Properties predicted by machine learning

BaFeSi2 (space group Cmc21) was studied in ML-r²SCAN, where its estimated band-gap energy equals 0.0 eV. BaMgGaSn<sub>2</sub> (space group I-4m2, #119) was studied in ML-r²SCAN, where its estimated band-gap energy equals 0.0 eV. Within ML-r²SCAN, Ga<sub>2</sub>Cu<sub>5</sub>Sb<sub>2</sub>Pt<sub>5</sub> (space group P-4m2, #115) is found to have an estimated band-gap energy of 0.0 eV. ZrFeCuGe (space group F-43m, #216) was studied in ML-r²SCAN, where its estimated band-gap energy equals 0.0 eV. Within ML-r²SCAN, C7H7NO3S (space group P-1) is found to have an estimated band-gap energy of 3.2 eV. ErGaC<sub>3</sub> (space group P6/mmm, #191) was studied in ML-r²SCAN (remark: 4f levels left out), where its estimated band-gap energy equals 0.0 eV. Within ML-r²SCAN, Ta12Pd3Ga (space group P4/mmm) is found to have an estimated band-gap energy of 0.0 eV. Within ML-r²SCAN, HfMoN (space group P4/nmm, #129) is found to have an estimated band-gap energy of 0.0 eV. Hf2ScRh2 (space group P4/mbm) was studied in ML-r²SCAN, where its estimated band-gap energy equals 0.0 eV. Within ML-r²SCAN, TiFeB<sub>2</sub> (space group Pnma, #62) is found to have an estimated band-gap energy of 0.0 eV. Within ML-r2SCAN+rVV10, Ca<sub>3</sub>Cd<sub>2</sub>SnSe<sub>3</sub>S<sub>3</sub> (space group P4/mmm, #123) is found to have an estimated band-gap energy of 0.1 eV. Zr<sub>2</sub>Bi<sub>2</sub>Se<sub>5</sub>S<sub>2</sub> (space group C2/m, #12) was studied in ML-r2SCAN+rVV10, where its estimated band-gap energy equals 1.0 eV.